About these data: all values are estimated by a machine-learned model of the named method and are neither calculated nor measured. Some random noise has been added.

The ML-HSE E_bind (> 0 is attractive) for neutral defects for N_Ge–Sb_Si in zinc-blende Si₀.₅Ge₀.₅ (F-43m, #216, chemically ordered alloy) is 1.74 eV.
The short answer is that the ML-HSE complex binding energy (positive if bound) for neutral defects for Li on Ge's site next to interstitial W in diamond-cubic Ge (Fd-3m) is 2.8 eV.
ML-HSE predicts the binding energy Eb for neutral defects (energy released on pairing) for a vacancy of Ge next to interstitial Nb in diamond-cubic Ge (Fd-3m) to be 2.79 eV.
The binding energy of the added interstitial obtained with ML-HSE for the complex formed when the N_i defect joins a vacancy whose nearest neighbours include four As in diamond cubic Si (#227) (remark: all defects neutral) is -0.1 eV.
The ML-HSE value of the interstitial trapping energy (energy before capture minus energy after, neutral charge states throughout) for fluorine at an interstitial site trapped by a vacancy whose nearest neighbours include one Sb in diamond-cubic Ge (Fd-3m) is 1.8 eV.
Q: What is the ML-HSE Eb (neutral pair from neutral constituents, energy cost of separating the pair) for a nearest-neighbor Feᵢ–Znᵢ pair in α-germanium? A: 1.6 eV.
Question: For the W-Ag pair (W_i–Ag_i) in Ge (germanium), what is the complex binding energy (neutral pair from neutral constituents, energy released on pairing) in ML-HSE? Answer: about 0.7 eV.
According to ML-HSE, the capture energy (drop in energy on adding one neutral interstitial to the neutral cluster) for one tungsten atom in an interstitial position held at a vacancy decorated with four Sb on adjacent substitutional sites in diamond-cubic Ge (Fd-3m) equals 1.49 eV.
The predicted binding energy (positive if they attract) (between neutral defects) for the (O_Si–Zr_i) defect complex in zinc-blende SiGe (F-43m, #216, an ordered alloy), using ML-HSE, is 2.7 eV.
Going by ML-HSE, the binding energy of the complex (neutral defects, isolated defects minus complex) for the complex formed by Mo at an interstitial site and Nb at an interstitial site in diamond-cubic germanium should be 1.56 eV.
Q: What is the ML-HSE total association energy (energy released when the vacancy and all dopants come together, all species neutral) for a vacancy decorated with one Sn and one Mg on adjacent substitutional sites in diamond-cubic Ge? A: 2.1 eV.
For the neutral-interstitial binding energy for the Hf_i defect added to the SeV complex in diamond-cubic Ge (Fd-3m, cubic), the ML-HSE value is 2.9 eV.
